Estimated by a model fitted to DFT

Calculations on Co migration by the interstitial mechanism in HfO2 in Pca21 (polar orthorhombic, charge +2) with ML-estimated r2SCAN yield a migration barrier of 2.71 eV.

Calculations on the Ti(Zr)–Nᵢ pair in monoclinic zirconia in No. 14 with ML-predicted HSE06 yield a pair binding energy (energy released on pairing) for Ti(Zr)⁰ + Nᵢ⁻ -> (Ti(Zr)-Nᵢ)⁻ of 0.41 eV.

Calculations on Ga on Si's site next to interstitial Fe in 4H-SiC in P63mc with ML-estimated HSE06 yield a pair binding energy (energy released on pairing) for Fermi level at the valence band maximum of 1.11 eV.

Calculations on Mo on Ga's site next to Ta on Ga's site in wurtzite GaN in P63mc with surrogate HSE06 (remark: shallow levels aren't counted) yield a (4+/3+) charge transition level above the VBM of 0.6 eV.

With ML-predicted HSE06, we obtain for Ga diffusing interstitially in zinc selenide in No. 216 (zinc-blende, 1+ charge state) a migration barrier of 0.98 eV.

Calculations on the F(O)–Naᵢ pair in corundum (alumina) with ML-predicted HSE06 (remark: shallow levels aren't counted) yield a (0/2−) charge transition level above the VBM of 7.72 eV.

With ML-HSE06, we obtain for the Be(La)–Sc(La) pair in A-lanthanum oxide a pair binding energy (energy released on pairing) for Be(La)⁻ + Sc(La)⁰ -> (Be(La)-Sc(La))⁻ of 0.25 eV.

With ML-estimated HSE06, we obtain for the Cl(S)–Niᵢ pair in 2H-molybdenum disulfide (remark: shallow levels aren't counted) a (0/−) charge transition level above the VBM of 1.43 eV.

Calculations on P on Se's site next to Sn on W's site in 2H-WSe2 in P63/mmc with surrogate HSE06 yield a pair binding energy (energy released on pairing) for Fermi level at the valence band maximum of 0.21 eV.

Calculations on the Ca(Zn)–Oᵢ pair in IGZO in No. 10 (an ordered alloy) with ML-HSE06 (remark: shallow levels aren't counted) yield a (+/0) charge transition level above the VBM of 0.77 eV.

With ML-estimated HSE06, we obtain for the Nb(Ge)–Nᵢ pair in diamond-cubic germanium a pair binding energy (energy released on pairing) for Fermi level at the valence band maximum of 0.52 eV.

Calculations on the As(In)–Se(P) pair in ZB indium phosphide with ML-estimated HSE06 yield a pair binding energy (energy released on pairing) for As(In)⁰ + Se(P)⁺ -> (As(In)-Se(P))⁺ of 0.59 eV.

Calculations on Re migration by the interstitial mechanism in Sc2O3 in Ia-3 (bixbyite, charge +1) with ML-estimated r2SCAN yield a migration barrier of 2.36 eV.

Calculations on Mg on Ga's site next to P on O's site in beta-Ga2O3 in C2/m with estimated HSE06 yield a pair binding energy (energy released on pairing) for Mg(Ga)⁻ + P(O)⁰ -> (Mg(Ga)-P(O))⁻ of -0.26 eV.

Calculations on the Li(Sn)–Niᵢ pair in rutile tin dioxide in No. 136 with ML-estimated HSE06 (remark: shallow levels aren't counted) yield a (+/−) charge transition level below the CBM of 1.55 eV.

With estimated HSE06, we obtain for the Fe(Hf)–Ga(Hf) pair in ordered Hf₀.₅Zr₀.₅O₂ in No. 7 (an ordered alloy) a pair binding energy (energy released on pairing) for Fe(Hf)⁰ + Ga(Hf)⁰ -> (Fe(Hf)-Ga(Hf))⁰ of 0.47 eV.

Calculations on the Mg(Si)–Naᵢ pair in alpha-quartz silica with ML-estimated HSE06 (remark: shallow levels aren't counted) yield a (0/−) charge transition level above the VBM of 2.1 eV.

With ML-predicted HSE06, we obtain for the As(Te)–Si(Te) pair in sphalerite-type cadmium telluride (remark: shallow levels aren't counted) a (−/3−) charge transition level above the VBM of 1.07 eV.

Calculations on the C(O)–Naᵢ pair in bixbyite indium oxide in No. 206 with ML-estimated HSE06 yield a pair binding energy (energy released on pairing) for C(O)²⁺ + Naᵢ⁺ -> (C(O)-Naᵢ)³⁺ of -0.56 eV.

With ML-estimated HSE06, we obtain for the S(N)–Y(Al) pair in wurtzite aluminum nitride in No. 186 (remark: shallow levels aren't counted) a (+/0) charge transition level above the VBM of 5.04 eV.